1. a-Si0.7Mg0.3O0.978N0.482: ML-DFT (r2SCAN) (remark: a learned potential made the glass) predicted gap with tail states 3.43 eV
2. amorphous Si86Al9Ti5 oxide: ML-hybrid DFT (HSE06) (remark: a learned potential made the glass) predicted gap with tail states 5.09 eV
3. a-(La2O3)0.521(Al2O3)0.132(SiO2)0.248(SrO)0.099: ML-DFT (r2SCAN) (remark: a learned potential made the glass) predicted gap with tail states 4.11 eV
4. a-(SrO)0.601(SiO2)0.363(La2O3)0.036: ML-DFT (r2SCAN) (remark: a learned potential made the glass) predicted gap with tail states 3.96 eV
5. amorphous Si31.4Ta4.4Sr1.1O39.1N24: ML-DFT (r2SCAN) (remark: a learned potential made the glass) predicted gap with tail states 2.43 eV
6. amorphous Si58S42: ML-hybrid DFT (HSE06) (remark: a learned potential made the glass) predicted gap without tail states 2.46 eV
7. a-Ge8Si34Se58 (at.%): ML-r2SCAN+D3 (remark: a learned potential made the glass) predicted gap without tail states 2.09 eV
8. amorphous As59Sc41 oxide: ML-hybrid DFT (HSE06) (remark: a learned potential made the glass) predicted gap with tail states 4.82 eV
9. amorphous Ta/La-doped SiO2 (11 cation % Ta and 6 cation % La): ML-hybrid DFT (HSE06) (remark: a learned potential made the glass) predicted gap with tail states 5.60 eV
10. a-Ga9Se16S75 (at.%): ML-r2SCAN+D3 (remark: a learned potential made the glass) predicted gap without tail states 1.79 eV
11. amorphous Si55Al34Ta11 oxide: ML-DFT (r2SCAN) (remark: a learned potential made the glass) predicted gap with tail states 3.99 eV
12. a-Si0.58Mg0.35Ti0.07O1.221N0.286: ML-DFT (r2SCAN) (remark: a learned potential made the glass) predicted gap with tail states 2.56 eV
13. a-Si25Sb24S51 (at.%): ML-hybrid DFT (HSE06) (remark: a learned potential made the glass) predicted gap without tail states 2.39 eV
14. a-(La2O3)0.39(Ta2O5)0.31(Al2O3)0.3: ML-hybrid DFT (HSE06) (remark: a learned potential made the glass) predicted gap with tail states 5.21 eV
15. a-Si22Te78 (at.%): ML-hybrid DFT (HSE06) (remark: a learned potential made the glass) predicted gap without tail states 1.56 eV
16. a-Ge9Si12As38Te30Se11 (at.%): ML-hybrid DFT (HSE06) (remark: a learned potential made the glass) predicted gap without tail states 1.63 eV
17. a-Ge5Si8As23S64 (at.%): ML-r2SCAN+D3 (remark: a learned potential made the glass) predicted gap without tail states 2.36 eV
18. a-As46Te54 (at.%): ML-hybrid DFT (HSE06) (remark: a learned potential made the glass) predicted gap without tail states 1.32 eV
19. a-Si0.8Ga0.2O1.382N0.345: ML-DFT (r2SCAN) (remark: a learned potential made the glass) predicted gap with tail states 3.51 eV
20. amorphous Si36La28Al25Ta11 oxide: ML-hybrid DFT (HSE06) (remark: a learned potential made the glass) predicted gap with tail states 5.52 eV
21. amorphous As21Ge22Sb10S44Se3: ML-r2SCAN+D3 (remark: a learned potential made the glass) predicted gap without tail states 1.69 eV
22. a-(SiO2)0.551(La2O3)0.203(Sc2O3)0.196(Al2O3)0.051: ML-DFT (r2SCAN) (remark: a learned potential made the glass) predicted gap with tail states 4.41 eV
23. a-Si0.71Sr0.17Y0.12O0.979N0.527: ML-DFT (r2SCAN) (remark: a learned potential made the glass) predicted gap with tail states 3.50 eV
24. amorphous Al72Si28 oxide: ML-hybrid DFT (HSE06) (remark: a learned potential made the glass) predicted gap with tail states 5.48 eV